Rough figures, taken from calculations and perturbed at random

| Crystal | Case | Method | Remark | Result |
|---|---|---|---|---|
| MoS2 | F interstitial in charge state -1, bulk 2H | approximate r2SCAN | r2SCAN's barrier changed by -0.11 eV from the smaller supercell to the larger, so it may not be converged in the cell's size | migration barrier (within the (0 0 1) plane) 1.26 eV |
| Al2O3 | Be_i in charge state +2, corundum | approximate r2SCAN | - | kinetic barrier to long-range diffusion (in all three dimensions) 2.35 eV |
| C54 TiSi2 | Ti-site Nb with an adjacent Ti vacancy | approximate r2SCAN | - | migration enthalpy (in all three dimensions) 4.99 eV |
| TiO2 | +1 state of the Ag interstitial, anatase | approximate r2SCAN | - | migration barrier (in all three dimensions) 0.86 eV |